| Formula | Space group | Case | Theory | Remark | Result |
|---|---|---|---|---|---|
| Mg2SiS4 | No. 62 | - | ML-HSE06 | - | electronic permittivity 4.60 |
| AlSb0.25As0.75/Si heterostructure on a (110) GaAs substrate | - | - | ML-HSE06 with spin–orbit coupling | this method failed a lab check | electron barrier from the first layer into the second -0.24 eV |
| Zr2TeO4(VO4)2 | P-1 | - | ML-r2SCAN | - | electronic permittivity 3.98 |
| melt-quenched amorphous indium silicon magnesium oxide (In0.66Si0.23Mg0.11O1.56) | - | - | ML-r2SCAN+rVV10 | a learned potential made the glass | Young's modulus 100 GPa |
| Ho4Sc2S9 | No. 147 | (11-22) slab | ML-r2SCAN+rVV10 | 4f levels left out | ionization potential 6.05 eV |
| Fr2Na4Sn3Te2S6 | No. 62 | - | ML-r2SCAN+rVV10 | - | shear modulus 9.7 GPa |
| As2SrS4 | R-3m | (0001) surface | ML-r2SCAN+rVV10 | - | ionization potential 6.23 eV |
| F-43m InP(100) on R-3m Sr3P2O8(01-12), fit 2 | - | - | ML-r2SCAN+rVV10 with HSE06 band edges | - | valence offset (film less substrate) 3.30 eV |